Learned estimates of DFT results for possibly hypothetical materials.

Calculations on N on S's site in GeS2 [I-42d] with ML-r2SCAN with HSE06 band edges (remark: further charges may be stable) yield a (0/-1) level relative to the valence band maximum of 1.19 eV. Calculations on a Si atom occupying a vanadium lattice site in V₂O₅ [Pnma] with ML-r2SCAN+rVV10 with HSE06 band edges (remark: further charges may be stable) yield a (0/-1) level relative to the valence band maximum of 2.01 eV. Calculations on a Sr vacancy defect in ZnSrOS [Pnma] with ML-DD-RSH-CAM (remark: further charges may be stable) yield a (0/-1) level relative to the valence band maximum of 1.35 eV. With ML-DD-RSH-CAM, we obtain for a Lu-on-Al antisite in AlLu₃O₆ [Cmc2₁] (remark: further charges may be stable) a (0/-1) level relative to the valence band maximum of 6.54 eV. Calculations on an Al atom occupying a Si lattice site in ZnK₂Si₃C [C2/c] with ML-r2SCAN with HSE06 band edges (remark: further charges may be stable) yield a (0/-1) level relative to the valence band maximum of 0.36 eV. With ML-DD-RSH-CAM, we obtain for a Se-on-S antisite in ordered ZnSe₀.₂S₀.₈ [I-4m2] (remark: further charges may be stable) a (0/-1) level relative to the valence band maximum of 3.57 eV. With ML-DD-RSH-CAM, we obtain for C on S's site in CuZn2GaS4 [I-42m] (remark: further charges may be stable) a (0/-1) level relative to the valence band maximum of 1.90 eV. With ML-DD-RSH-CAM, we obtain for a Cr atom occupying an Er lattice site in ErNaO₂ [C2/c] (remark: further charges may be stable; 4f levels left out) a (0/-1) level relative to the valence band maximum of 5.22 eV. Calculations on N on Zr's site in MgGa3ZrN5 [R3m] with ML-r2SCAN with HSE06 band edges (remark: further charges may be stable) yield a (0/-1) level relative to the valence band maximum of 1.77 eV. Calculations on a Li vacancy defect in ScYLiHO₄ [I4₁/amd] with ML-HSE06 (remark: further charges may be stable) yield a (0/-1) level relative to the valence band maximum of 0.73 eV. Calculations on a Se-on-Zn antisite in ordered ZnTe₀.₈Se₀.₂ [Imm2] with ML-DD-RSH-CAM (remark: further charges may be stable) yield a (0/-1) level relative to the valence band maximum of 1.49 eV. With ML-HSE06, we obtain for a N atom occupying a S lattice site in ordered BeS₀.₅Se₀.₅ [I-42d] (remark: further charges may be stable) a (0/-1) level relative to the valence band maximum of 0.26 eV. With ML-r2SCAN with HSE06 band edges, we obtain for a Mg atom occupying a Gd lattice site in GdBiSr₂O₆ [P2₁/c] (remark: further charges may be stable) a (0/-1) level relative to the valence band maximum of 0.98 eV. Calculations on Zn on In's site in InVO4 [P-1] with ML-DD-RSH-CAM (remark: further charges may be stable) yield a (0/-1) level relative to the valence band maximum of 1.96 eV. With ML-r2SCAN+rVV10 with HSE06 band edges, we obtain for a Co atom occupying a Sb lattice site in SbI₃ [P4/n] (remark: further charges may be stable) a (0/-1) level relative to the valence band maximum of 0.67 eV. Calculations on an Ag vacancy defect in Ga₂Ag₂SeS₃ [C2] with ML-r2SCAN with HSE06 band edges (remark: further charges may be stable) yield a (0/-1) level relative to the valence band maximum of 0.08 eV. Calculations on a vanadium atom occupying an Y lattice site in YZnF₅ [C2/c] with ML-DD-RSH-CAM (remark: further charges may be stable) yield a (0/-1) level relative to the valence band maximum of 7.38 eV. With ML-HSE06, we obtain for a Cr atom occupying a Sr lattice site in GaSr₂SiP [P2₁/m] (remark: further charges may be stable) a (0/-1) level relative to the valence band maximum of 0.37 eV. Calculations on a Sn vacancy defect in Sn₂Ni₂VY [Pmn2₁] with ML-r2SCAN with HSE06 band edges (remark: further charges may be stable) yield a (0/-1) level relative to the valence band maximum of 0.33 eV. With ML-DD-RSH-CAM, we obtain for a Ti atom occupying a K lattice site in KGe₃N₃ [C2/m] (remark: further charges may be stable) a (0/-1) level relative to the valence band maximum of 2.36 eV. Calculations on a Cl atom occupying an O lattice site in SnHfO₃ [Pnma] with ML-r2SCAN+rVV10 with HSE06 band edges (remark: further charges may be stable) yield a (0/-1) level relative to the valence band maximum of 2.62 eV. With ML-HSE06, we obtain for a Rh atom occupying a Co lattice site in CoAl₂SbAs₂ [Cmce] (remark: further charges may be stable) a (0/-1) level relative to the valence band maximum of 0.76 eV. Calculations on P vacancy in Cd2Si2SbP3 [C2] with ML-HSE06 (remark: further charges may be stable) yield a (0/-1) level relative to the valence band maximum of 0.78 eV. Calculations on a Cu atom occupying an Y lattice site in YSrF₅ [C2/c] with ML-r2SCAN with HSE06 band edges (remark: further charges may be stable) yield a (0/-1) level relative to the valence band maximum of 3.84 eV.